Estimated by a model fitted to DFT

We ran ML-predicted r2SCAN+rVV10 on the AgCoO2(0001)/CaPdF6(01-12) interface and found that its work of separation is 1.42 J/m². When the Tl(10-11)/ScAlN2(010) [wurtzite (10-10)] interface is calculated with ML-predicted r2SCAN+rVV10 (remark: this method failed a lab check: work of separation), the work of separation is 1.11 J/m². We ran ML-predicted r2SCAN+rVV10 on Fm-3m VN(100) on Pm-3m YbPd(110) and found that its work of separation is 1.81 J/m². When the B-terminated AlB2(0001)/CuPd(110) interface is calculated with ML-predicted r2SCAN+rVV10 (remark: this method has passed no lab check, and failed one on pairs that react), the work of separation is 3.29 J/m².